Values estimated by a neural network for possibly hypothetical materials:

Q: What does ML-r2SCAN give for Ga6PtO12 (gallium platinum oxide) (#148)?
A: The shear modulus is 80 GPa.

Task: estimate the ML-r2SCAN result for the (110) surface of CdGa2S4 (I-4).
Answer: surface energy 0.62 J/m2

Task: estimate the ML-HSE06 result for glassy Si0.66Al0.28Y0.06O1.16N0.45 (remark: a learned potential made the glass).
Answer: predicted gap with tail states 4.65 eV

Task: estimate the ML-r2SCAN result for Cd2GdPaO6 (P21/c).
Answer: predicted band gap 2.90 eV

Task: estimate the ML-r2SCAN+rVV10 result for the Re(10-10)–arsenene monolayer interface.
Answer: unrelaxed work of separation 3.56 J/m²

Q: What does an ML model of a dielectric-dependent hybrid + SOC give for β-In0.5Ga1.5O3/β-Al0.75In0.5Ga0.75O3 grown on β-In0.5Ga1.5O3(010) (remark: this method failed a lab check)?
A: The electron barrier from the first layer into the second is 0.45 eV.

Task: estimate the ML-r2SCAN with HSE06 band edges result for P on S's site in Ga2S3 (Cc) (remark: further charges may be stable).
Answer: transition level above valence band (0/-1) 0.84 eV

Q: What does ML-r2SCAN give for the Ti-Cr-Ga-Ir compound Ti9Cr2Ga5Ir4 (#194)?
A: The mean linear thermal expansion at 300 K is 8.7 ppm/K.

Task: estimate the ML-r2SCAN result for the (0001) face of Pt-Ag-Mg compound Pt3AgMg4 (#164).
Answer: surface energy 1.11 J/m2

Task: estimate the ML-r2SCAN+rVV10 result for glassy PbO-La2O3 (25.8 mol% La2O3, balance PbO) (remark: a learned potential made the glass).
Answer: formation energy -2.23 eV/atom

Q: What does ML-r2SCAN with HSE06 band edges give for antisite gallium on the carbon sublattice in Ga4C3 (gallium carbide) (#166) (remark: further charges may be stable)?
A: The transition level above valence band (+1/0) is 0.58 eV.

Q: What does ML-r2SCAN+rVV10 give for amorphous Ga42Si35Sn23 oxide (remark: a learned potential made the glass)?
A: The Young's modulus is 90 GPa.

Task: estimate the ML-HSE06 result for GaMgMoF6 (gallium magnesium molybdenum fluoride) (#163).
Answer: predicted band gap 4.36 eV

Task: estimate the ML-r2SCAN+rVV10 with HSE06 band edges result for orthorhombic AgCuS(010) with a cubic HoTe(100) overlayer (remark: this method failed a lab check; 4f levels left out).
Answer: electron barrier 0.29 eV

Q: What does ML-r2SCAN give for the (4 1 1) face of ZrO2 (zirconium oxide) (#61)?
A: The ionization potential is 6.96 eV.

Q: What does ML-r2SCAN+rVV10 with HSE06 band edges give for orthorhombic PbCl2(001) with a δ-Ni2Si(101) overlayer (remark: this method failed a lab check)?
A: The electron barrier is 1.31 eV.

Q: What does ML-PBEsol give for La4ZnBi2Sb (lanthanum zinc bismuth antimonide) (#123)?
A: The shear modulus is 24.6 GPa.

Task: estimate the ML-r2SCAN+rVV10 result for La6CuS5 (lanthanum copper sulfide) (#12).
Answer: formation energy -2.06 eV/atom

Q: What does ML-r2SCANh give for the neutral oxygen vacancy in ZnV7O16 (zinc vanadium oxide) (#81) (O-rich growth conditions)?
A: The formation energy is 3.67 eV.

Task: estimate the ML-r2SCAN+rVV10 result for TiAl(101) deposited on Li2SiO3(100) (remark: this method failed a lab check).
Answer: work of separation 0.64 J/m²

Q: What does ML-HSE06 give for CaBaGeO4 (#39)?
A: The predicted band gap is 5.56 eV.

Task: estimate the ML-r2SCAN result for the Sr_Lu + Lu_Sr antisite pair in ordered Ba0.5Sr0.5Lu2O4 (#12) (charge: 0).
Answer: energy to exchange two nearby atoms 1.08 eV

Task: estimate the ML-HSE06 result for amorphous Si43Y32Sr25 oxynitride with 24% N (remark: a learned potential made the glass).
Answer: predicted gap with tail states 4.12 eV

Task: estimate the ML-r2SCAN+rVV10 result for a two-layer ZrBr slab (remark: this method failed a lab check).
Answer: work of separation 0.277 J/m²

Task: estimate the ML-HSE06 result for platinum-site iron in RaPtTeO6 (#149) (remark: further charges may be stable).
Answer: transition level above valence band (+1/0) 0.25 eV

Task: estimate the ML-r2SCAN result for Ba5Ge2N6 (#19).
Answer: mean lattice thermal conductivity with one isotope of each element at 300 K by the Boltzmann equation in r2SCAN 1.00 W/(m K)

Q: What does ML-r2SCAN with hybrid band edges give for Ba2Sc2O5/MoS2 monolayer (remark: a learned potential made the glass; this method failed a lab check)?
A: The electron barrier is 3.44 eV.

Task: estimate the ML-HSE06 result for the (10-13) surface of BiScV2O8 (P-3m1) (from the bulk band edges).
Answer: ionization potential 8.25 eV

Task: estimate the ML-r2SCAN result for CsMnNiP2 (C2/m).
Answer: bulk modulus 38.1 GPa

Q: What does ML-r2SCAN+rVV10 give for Pt(111) deposited on HfN(001) (remark: this method failed a lab check)?
A: The work of separation is 4.50 J/m².

Q: What does ML-r2SCAN give for ordered Pu3Ta0.5Nb1.5AlW4 (#160)?
A: The plasma frequency is 1.85 eV.

Q: What does ML-r2SCAN+rVV10 give for the (1 0 2) face of CaSnF6 (calcium tin fluoride) (#132)?
A: The surface energy is 0.53 J/m2.